Estimates, from a fitted model

For each compound: ML-estimated average atomic volume [Å³]; ML-estimated melting temperature [K]; ML-estimated polycrystalline shear modulus [GPa]; ML-estimated hardness [GPa]; ML-estimated formation enthalpy per atom [eV/atom]
Ba3TmAu3O9 = 15.9 1617 38.8 4.81 -2.03
ErMnBi (F-43m) = 24 1471 32.3 2.60 -0.53
Sc2VRu5Si2 (P4/mbm) = 14.4 1992 109 10.6 -0.77
YFe4Li3O12 = 9.6 1388 84 9.4 -1.95
Hg6As4PbCl6 = 26 657 12.7 0.95 -0.56
KAl3As2Se2 = 25 1386 20.1 3.19 -0.94
CoPH6C3ClO3 = 11.2 565 11.9 2.45 -0.69
Ba2Au3 = 29 1208 15.0 1.58 -0.72
H6C3Se2IO3F3 = 13.8 379 6.0 1.21 -0.73
KZrB5O11F = 12.5 1233 36.2 7.0 -2.86
Ba2PrNbLa0.0022Ce0.0158O6.04 = 15.8 2422 52 5.9 -3.33
Cd2NiP2O8 = 11.8 1482 42.8 5.4 -2.10
Cs3P2Cl9 = 31 733 6.9 0.83 -1.46
HoFePt4 = 16.3 1881 81 3.99 -0.73
Rb1.92Cs0.08ZrGe3O9 = 15.6 1564 40.1 5.4 -2.41
NaB6S4Cl6O8 = 18.5 490 7.7 2.22 -1.56
O8P3Ru = 13.4 925 26.2 7.7 -2.06
CsCa2As3O10 = 15.6 1336 29.6 4.26 -2.19
Gd2B = 23 1455 31.2 2.92 -0.28
Au3Cs2H27N8 = 11.5 427 7.8 1.41 -0.21
Ga6Ag3Te2BrO14 = 14.5 1225 27.6 4.93 -1.56
Sb2AuS2F14 = 16.3 375 5.8 1.20 -1.79
YbY2 (Fd-3m) = 37 1267 15.2 0.52 -0.04
CsLiWO4 = 19.2 1064 11.9 2.53 -2.38